Machine-learning estimates, not calculations

Migration of the I_Si–V_Si pair in 3C-carborundum in F-43m (singly negative) was studied in surrogate r2SCAN, where its migration barrier equals 4.53 eV.
Within surrogate r2SCAN, Fe_i migration in rhombohedral lanthanum aluminium oxide in R-3c (triply positive) is found to have a migration barrier of 2.04 eV.
Interstitial vanadium diffusion in wurtzite zinc monoxide in P63mc (net charge +5) was studied in ML-estimated HSE06, where its migration barrier equals 1.52 eV.
Within ML-estimated HSE06, Hf_i migration in anatase titanium(IV) oxide in I41/amd (doubly positive) is found to have a migration barrier of 1.69 eV.
Within ML-r2SCAN, Sn_i migration in zinc-blende ZnTe in F-43m (net charge 0) is found to have a migration barrier of 0.64 eV.
Within ML-predicted r2SCAN, Se migration by the interstitial mechanism in ZrO2 in P21/c (monoclinic, charge +4) is found to have a migration barrier of 2.65 eV.
La_i migration in zinc-blende ZnSe in F-43m (triply positive) was studied in ML-HSE06, where its migration barrier equals 1.36 eV.